melt-quenched amorphous Y-Cu-Zr (35 at.% Cu and 13 at.% Zr, balance Y) by ML-DFT (r2SCAN) (remark: a learned potential made the glass) → formation energy -0.04 eV/atom
glassy HfON (39.1 at.% Hf, 26.2 at.% O and 34.7 at.% N) by ML-r2SCAN+rVV10 (remark: a learned potential made the glass) → formation energy -2.55 eV/atom